Estimates, from a fitted model

For each compound: ML-estimated heat conductivity [W/(m K)]; ML-estimated compression modulus [gigapascals]; ML-estimated Young modulus [GPa]; ML-estimated average atomic volume [Å³ per atom]
Er2SrS4 is 2.0 70 90 23.9
Ta2EuS6 is 2.1 54 67 21.9
AlTe is 7.9 27.9 37 29.4
Dy2SiO5 is 3.3 112 160 13.15
Ge3Ir is 9 129 140 17.07
Li3Ga3Ni2Se6S2 is 2.0 39.2 48 21.1
Zn0.62Co0.38O is 7.2 149 130 10.97
LiAlCd4Se4S2 is 1.6 48.8 46 24.9
VBiOs is 7.6 137 130 19.02
HoSbSe2O is 1.5 63 73 22.0
Mn2SnHg3S7 is 0.67 43.8 46 23.0
CdSn0.96Ge0.04As2 is 5.4 59 63 27.6
KAsS2 [Cc] is 1.5 14.9 20 27.6
K3FeAgBiF9 is 0.79 53 47 16.36
Zn3PdO5 is 4.4 165 150 10.90
Bi3Pt is 9 72 58 27.5
TbCuTe2O8 is 2.8 101 130 13.03
Cu2GeTe6Se6 is 0.75 31.9 39 27.1
Sn0.85Ge0.15Te [Fm-3m] is 1.8 38.6 60 31.0
Ho3TaS7 is 0.9 78 100 20.5
WSe0.3S1.7 is 52 58 100 18.23
Al3F7 is 4.6 33.3 63 12.82
Ag3SiAs7 is 0.9 61 71 21.7
Be2YbSb2 is 5.1 59 80 21.5
Ti2PdSe6 is 4.4 40.4 51 21.3
TaRhAs is 4.9 203 180 15.12
CuScSe2 is 2.2 64 80 20.8
ZrIr0.96Mn0.04Sb is 7.7 156 180 20.5
Eu3Sb2S8 is 1.2 51 58 23.8
K2RuTeO6 is 3.4 108 130 13.49
Lu0.99Ho0.01OBr is 3.6 47.6 70 19.69
TlAg9O5 is 0.79 66 36 16.93